Output of a DFT surrogate for known or invented materials:

formula, space group, system, theory, remark, result
Rh3Zr2FeSc2B2, "Pbam, #55", (120) slab, ML-r2SCAN, -, specific surface energy 2.23 J/m2
GaCa3Sb3, "Cmce, #64", (110) slab, ML-r2SCAN+rVV10, -, ionization potential 3.88 eV
CsTbNiO3, Pna21, "neutral O vacancy, O-rich", ML-r2SCAN, -, defect formation energy 4.52 eV
As3Ru2PtRh8, P312, (2-1-12) surface, ML-RPBE, -, energy of hydrogen adsorption with the revised Perdew–Burke–Ernzerhof (RPBE) functional -0.50 eV
Te2MgPt3Ge4, "R-3m, #166", -, ML-r2SCAN, -, plasma frequency 3.76 eV
"film of crystalline Mn3Ta on a-ZrO2, with 7 O/nm² at the interface", -, -, ML-r2SCAN, a learned potential made the glass; this method failed a lab check, EWF 4.25 eV
"CoSn2 on Si(001), with segregated Zn", -, -, ML-r2SCAN, -, specific interface energy γi 0.64 J/m2
hexagonal C(0001)/rhombohedral GeTe(11-20) interface, -, -, ML-r2SCAN+rVV10, this method failed a lab check, interface separation energy 0.27 J/m2
amorphous IGTO (Ga:In:Sn = 39:31:30), -, -, ML-r2SCAN+rVV10, a learned potential made the glass, tensile modulus 119 GPa
Fe4IrBeB2, I4/mcm, (100) surface, ML-r2SCAN+rVV10, -, work function φ 4.64 eV
PrClF2, "P21/m, #11", -, ML-r2SCAN+rVV10, -, heat of formation -3.87 eV per atom
CdRb2P2O7, "P21/c, #14", at 300 K, ML-r2SCAN, -, κL (isotopically pure) 0.87 W/m-K
Al4LiCsSb2Te4, "I-4m2, #119", -, ML-r2SCAN+D4, -, estimated energy band gap 1.49 eV
rhombohedral RbSmS2(10-14) with an antiperovskite Ti3AlC(100) overlayer, -, -, ML-r2SCAN+rVV10 with HSE06 band edges, this method failed a lab check; 4f levels left out, Schottky barrier height for electrons 0.42 eV
ScRu on SiGe(001), -, -, ML-r2SCAN, -, specific interface energy γi -0.54 J/m2
a-SiO2/a-HfO2 heterostructure with a ternary oxide interlayer of 75 cation% U and 25 cation% Ta, -, -, ML-r2SCAN, a learned potential made the glass; this method failed a lab check; the HfO2 is largely crystalline, threshold voltage shift ΔVth -0.260 V